Ca₂V₃Cr [R3̄m]; ML-DFT-r2SCAN; maximum Drude plasma frequency: 2.7 eV
La₈AuGe₂ [Pmmn]; ML-DFT-r2SCAN; Poisson's ratio: 0.33